# Surrogate-model predictions for known or invented materials (not first-principles results)

According to ML-DFT (r2SCAN), Ni₁₂CuCaP₇ [R3̄m] has a figure of merit ρλ along the optimal transport axis of 13.8 ×10⁻¹⁶ Ω m².